AgLaSnSe4 displays an ML-estimated band gap of 1.32 electronvolts.
The ML-estimated band gap of Sn0.95In0.04Ga0.04Te0.7Se0.3 (room temperature) is 0.50 eV.
We take the ML-estimated bandgap of Ni2ZnO4 to be 1.11 eV.
RT ML-estimated E_g of Ba3SiSe5: 2.6 electron volts
Typical value at room temperature, ML-estimated forbidden gap of RbTe3V: 0.28 eV
Tl2SnGeBr6 has an ML-estimated band gap E_g of 2.1 electronvolts at room temperature.
The ML-estimated band gap characteristic of LiCr0.4V1.6O5 is 0.45 eV.
The ML-estimated forbidden gap of KAg3S2 takes the value 1.1 electron volts.
Per our discussion, K2Cd2P0.3Te2.7 has an ML-estimated band gap of 2.03 electron-volts.
Lab notebook, p. 12: Sr3Er2Tb4O12, ML-estimated fundamental band gap = 5.35 electron volts
Cu1.95ZnGe0.37Si0.384B0.256Se4 has an ML-estimated band gap E_g of 1.59 electron-volts.
Sr2NdNbO6 (space group Fm-3m) possesses an ML-estimated band gap of 4.0 electronvolts.